Properties predicted by machine learning for possibly hypothetical materials (not calculations).

GaAs1−xPx (x = 0.625)–Al0.1875Ga0.8125P0.875Sb0.125 heterointerface, (001) orientation, at the in-plane lattice constant of GaAs | ML-HSE06+SOC (remark: this method failed a lab check) | valence band step from the second layer to the first layer 0.01 eV
Si0.75Ge0.125Sn0.125–Al0.125Ga0.875As0.8125Sb0.1875 heterointerface, (001) orientation, at the in-plane lattice constant of Si | ML-HSE06+SOC (remark: this method failed a lab check) | valence band step from the second layer to the first layer -0.09 eV
In0.5Ga0.5As0.9375Sb0.0625–In0.125Al0.875As0.3125Sb0.6875 heterointerface, (001) orientation, at the in-plane lattice constant of InP | ML-HSE06+SOC (remark: this method failed a lab check) | valence band step from the second layer to the first layer -0.20 eV
InxGa1−xAs (x = 0.8125)–In0.6875Ga0.3125As0.5625P0.4375 heterointerface, (001) orientation, at the in-plane lattice constant of InP | ML-HSE06+SOC (remark: this method failed a lab check) | valence band step from the second layer to the first layer 0.24 eV
ZnxCd1−xSe (x = 0.0625)–AlSb heterointerface, (001) orientation, at the in-plane lattice constant of GaSb | ML-HSE06+SOC (remark: this method failed a lab check) | valence band step from the second layer to the first layer -1.16 eV
InxGa1−xAs (x = 0.8125)–In0.125Al0.8125Ga0.0625As0.4375Sb0.5625 heterointerface, (001) orientation, at the in-plane lattice constant of In0.625Al0.375As | ML-HSE06+SOC (remark: this method failed a lab check) | valence band step from the second layer to the first layer -0.07 eV
In0.5Ga0.5As0.3125P0.6875/InP on GaP0.8125Sb0.1875(001) | ML-HSE06+SOC (remark: this method failed a lab check) | valence band step from the second layer to the first layer 0.06 eV
GaAs1−xSbx (x = 0.5)–Al0.0625Ga0.9375As0.75Sb0.25 heterointerface, (001) orientation, at the in-plane lattice constant of In0.6875Ga0.3125As | ML-HSE06+SOC (remark: this method failed a lab check) | valence band step from the second layer to the first layer 0.07 eV
AlAs/In0.5625Al0.4375P on In0.3125Ga0.6875As(001) | ML-HSE06+SOC (remark: this method failed a lab check) | valence band step from the second layer to the first layer 0.17 eV
MgS1−xSex (x = 0.0625)–Hg0.4375Zn0.5625Se0.8125Te0.1875 heterointerface, (001) orientation, at the in-plane lattice constant of In0.625Ga0.375P | ML-HSE06+SOC (remark: this method failed a lab check) | valence band step from the second layer to the first layer -1.93 eV
InxGa1−xN (x = 0.0625)–AlxGa1−xN (x = 0.875) heterointerface, (0001) orientation, at the in-plane lattice constant of GaN | ML-HSE06+SOC (remark: this method failed a lab check) | valence band step from the second layer to the first layer 0.56 eV
In0.125Ga0.875As0.1875Sb0.8125–AlxGa1−xSb (x = 0.4375) heterointerface, (001) orientation, at the in-plane lattice constant of InAs | ML-HSE06+SOC (remark: this method failed a lab check) | valence band step from the second layer to the first layer 0.12 eV
In0.8125Ga0.1875As0.375P0.625–InxGa1−xAs (x = 0.4375) heterointerface, (001) orientation, at the in-plane lattice constant of Al0.3125Ga0.6875Sb | ML-HSE06+SOC (remark: this method failed a lab check) | valence band step from the second layer to the first layer -0.24 eV
CdxMg1−xSe (x = 0.25)–HgxMg1−xSe (x = 0.25) heterointerface, (001) orientation, at the in-plane lattice constant of InAs0.125P0.875 | ML-HSE06+SOC (remark: this method failed a lab check) | valence band step from the second layer to the first layer -0.25 eV
InxGa1−xAs (x = 0.5)–InxAl1−xAs (x = 0.3125) heterointerface, (110) orientation, at the in-plane lattice constant of In0.4375Ga0.5625As | ML-HSE06+SOC (remark: this method failed a lab check) | valence band step from the second layer to the first layer 0.34 eV
Zn0.1875Cd0.125Mg0.6875S0.75Se0.25/Hg0.0625Mg0.9375S on GaAs(110) | ML-HSE06+SOC (remark: this method failed a lab check) | valence band step from the second layer to the first layer 0.38 eV